crystal & symmetry & system & functional & remark & result \\
\hline
CaSnO$_3$/SrHf$_{0.25}$Ti$_{0.75}$O$_3$ heterostructure, (001) orientation, at the in-plane lattice constant of Ba$_{0.5}$Ca$_{0.5}$Sn$_{0.75}$Ti$_{0.25}$O$_3$ & - & - & an ML model of a dielectric-dependent hybrid + SOC & this method failed a lab check & conduction band offset of SrHf$_{0.25}$Ti$_{0.75}$O$_3$ with respect to CaSnO$_3$ -0.25 eV \\
amorphous Fe73B21Nb6 & - & - & ML-r²SCAN & a learned potential made the glass; the modulus is about 15% above a fully relaxed glass's & tensile modulus 175 GPa \\
Li6Mn4Si3 & R-3m & - & ML-r²SCAN & - & predicted bandgap 0.00 eV \\
Zr$_2$Cu in contact with Cd$_2$SeTe(001) & - & - & ML-r²SCAN & - & interfacial energy per unit area (γ$_{int}$) -0.54 J m-2 \\
Ca$_3$TaAl$_7$Si$_2$O$_{20}$ & Amm2, no. 38 & - & ML-r2SCANh & - & E$_f$ -3.32 eV/atom \\
AuAl$_2$(111)/SnSe$_2$ monolayer & - & - & ML-r2SCAN+rVV10 with HSE06 band edges & this method failed a lab check & barrier height Φ$_{Bn}$ 0.07 eV \\
SrZrO$_4$ & I4$_1$/a, no. 88 & - & ML-PBEsol+U & - & ε(0) 15.6 \\
amorphous silicon aluminum oxynitride (Al/(Si+Al) = 0.38, N/(N+O) = 0.2) & - & - & ML-r²SCAN & a learned potential made the glass & predicted band gap including tail states 3.82 eV \\
Y3Mg2Rh9 & P21212 & - & ML-r²SCAN & - & shear modulus 57 GPa \\
CaTiSeO$_6$ & P$\bar{3}$1c, no. 163 & - & ML-r²SCAN & - & E$_f$ -2.24 eV/atom \\
IrSn$_2$ in contact with diamond(111) & - & - & ML-r²SCAN & - & interfacial energy per unit area (γ$_{int}$) 3.90 J m-2 \\
U2Pt2In & P4/mbm & neutral U vacancy, U-rich & ML-r²SCAN & - & formation energy E$_f$ 2.61 eV \\
BaIn$_2$Se$_4$ & Fddd, no. 70 & - & ML-r2SCANh & without LO-TO splitting & top zone-centre optical mode 242 1/cm \\
Li$_3$MnScTiO$_6$ & C2, no. 5 & - & ML-r2SCAN+U+rVV10 & - & bulk modulus B$_0$ 123 GPa \\
PtCoO$_2$(0001)/Ba$_3$As$_2$O$_8$(0001) interface & - & - & ML-r2SCAN+rVV10 with HSE06 band edges & this method failed a lab check & barrier height Φ$_{Bn}$ 1.25 eV \\
Na2S & Fm-3m & Pd on Na's site & ML-r2SCAN with HSE06 band edges & further charges may be stable & (+/0) defect level above the top of the valence band 1.53 eV \\